Q: What does ML-r2SCAN+rVV10 give for Au₅AsSe₄ (I4mm)?
A: The bulk modulus is 49.7 GPa.

Q: What does ML-r²SCAN give for C₁₇H₁₄CuN₃S (P1̄)?
A: The bulk modulus is 12.6 GPa.